Calculated results with some random noise added

| formula | system | method | remark | transition level ε(1+/0) measured from the VBM [eV] |
|---|---|---|---|---|
| Si | Zn(Si)–C(i) center | approximate HSE06 | Zn_Si–C_i(+1) can rearrange into a lower defect; Zn_Si–C_i(+1) has rearranged away from the named sites; the host may rearrange around Zn_Si–C_i(+1); Zn_Si–C_i(0) can rearrange into a lower defect; Zn_Si–C_i(0) has rearranged away from the named sites; the host may rearrange around Zn_Si–C_i(0); Zn_Si–C_i can rearrange into a lower defect | 0.51 |